Surrogate-model predictions

[ML-estimated HSE06] InGaZnO4 in P2/m, Sr on Zn's site next to a vacancy of In, an ordered alloy: complex binding energy (energy released on pairing) for Sr_Zn^× + V_In′′′ -> (Sr_Zn-V_In)′′′ = 0.41 eV
[ML-estimated HSE06] β-gallia in C2/m, defect pair of arsenic replacing oxygen and iron replacing gallium: complex binding energy (energy released on pairing) for As_O^•••• + Fe_Ga^× -> (As_O-Fe_Ga)^•••• = 0.61 eV
[surrogate HSE06] monoclinic zirconium oxide, defect pair of chlorine replacing oxygen and copper replacing zirconium: complex binding energy (energy released on pairing) for Cl_O^• + Cu_Zr^× -> (Cl_O-Cu_Zr)^• = 1.66 eV
[ML-estimated HSE06] theta-Al2O3 in C2/m, Sr on Al's site next to Sr on Al's site: complex binding energy (energy released on pairing) for neutral pair from neutral constituents = 0.78 eV
[ML-predicted HSE06] GaN (gallium mononitride), defect pair of an interstitial hydrogen atom and an interstitial lithium atom: complex binding energy (energy released on pairing) for Fermi level in the middle of the gap = -0.23 eV
[ML-predicted HSE06] Ge (germanium), defect pair of a substitutional carbon dopant and a germanium interstitial: complex binding energy (energy released on pairing) for C_Ge^× + Ge_i^•• -> (C_Ge-Ge_i)^•• = 0.84 eV
[estimated HSE06] 4H-SiC in P63mc, As on Si's site next to Te on Si's site: complex binding energy (energy released on pairing) for As_Si^• + Te_Si^• -> (As_Si-Te_Si)^•• = -0.38 eV
[ML-HSE06] zinc-blende GaP in F-43m, Be on Ga's site next to Te on P's site: complex binding energy (energy released on pairing) for Be_Ga′ + Te_P^• -> (Be_Ga-Te_P)^× = 0.7 eV
[ML-HSE06] cubic diamond (carbon), defect pair of a substitutional indium dopant and a substitutional magnesium dopant: complex binding energy (energy released on pairing) for In_C^× + Mg_C^• -> (In_C-Mg_C)^• = 6.07 eV
[estimated HSE06] 2H-MoS2 in P63/mmc, Ca on Mo's site next to Si on Mo's site: complex binding energy (energy released on pairing) for Ca_Mo′ + Si_Mo′ -> (Ca_Mo-Si_Mo)′′ = 0.77 eV
[ML-estimated HSE06] ZnO (zinc monoxide), defect pair of lithium replacing zinc and an interstitial iron atom: complex binding energy (energy released on pairing) for Fermi level in the middle of the gap = 1.81 eV